| Formula | Theory | Remark | Electron barrier from the first layer into the second layer [eV] |
|---|---|---|---|
| Ge<sub>0.6875</sub>Si<sub>0.3125</sub>/Ge<sub>0.875</sub>Si<sub>0.125</sub> interface (substrate: Si<sub>0.96875</sub>Ge<sub>0.03125</sub>(001)) | ML-HSE06 + spin-orbit coupling | this method failed a lab check | 0.1 |